Crystal  Space group  Theory  Result
Cd1 Lu2 O12 Tl4 Zn2  C2/c  ML-r²SCAN  electronic permittivity by r2SCAN 5.7
Co1 O6 Pt3  Cmmm  ML-r²SCAN+U and HSE06  electronic permittivity 9
O5 V2  C2  ML-HSE06  electronic permittivity 4.2
Sr3NiRuO6  Pca21  ML-HSE06  electronic permittivity 4.4